Estimates, from a fitted model

For each compound: ML-estimated volume per atom [Å³]; ML-estimated compression modulus [GPa]; ML-estimated thermal conductivity [W/(m K)]; ML-estimated formation enthalpy [eV/atom]; ML-estimated shear modulus [gigapascals]
H10O5Si: 8.9, 14.5, 1.83, -1.11, 9
MoSO: 14.5, 100, 26.1, -1.45, 63
GaTeBr7 (P1): 35, 9.8, 0.58, -0.67, 5.5
KRb2Tl4B7O14: 15.6, 33.1, 1.26, -2.19, 16
MgCr2Te4: 27, 54, 2.23, -0.58, 22
VH20S2Br2O14 (P21/c): 10.2, 19.2, 1.26, -1.09, 10
MnIN2O2: 21, 18.9, 2.25, -0.53, 9
Bi4Os6O19: 12.5, 179, 4.61, -1.16, 77
Na2Hf4O7N4H10: 10.1, 60, 1.93, -1.69, 34
Li4Cu2SiCl12: 21, 19.2, 1.05, -1.53, 9
Cs2SnBr0.14Cl5.86: 31, 10.1, 0.74, -1.80, 5.4
Cs7Tb2V4As3O24: 18.5, 41.0, 1.30, -2.45, 21
N6.98I0.02H5: 9.8, 9.9, 2.50, 0.22, 5.4
Rb6GaP3S14: 28, 16.7, 0.79, -1.01, 8
indium sulfoiodide: 32, 18.8, 1.25, -0.67, 11
KH4C4ClO5: 11.9, 14.9, 1.70, -0.90, 7.9
Sr3N2O8: 13.4, 56, 1.41, -1.90, 26
AlBP2H5ReO9: 10.6, 40.3, 2.45, -1.90, 27
Ag3NdV2O8: 14.0, 86, 1.08, -2.01, 24
K3NiF7: 15.1, 33.8, 1.26, -2.46, 16
Cr3Ba5F19: 15.1, 51, 1.69, -3.71, 26
KBaVF6: 15.6, 41.2, 1.48, -3.54, 20
CsW3YO8: 13.4, 146, 3.56, -2.49, 72
H8PtC4Se2I2: 15.5, 12.1, 1.63, -0.03, 5.8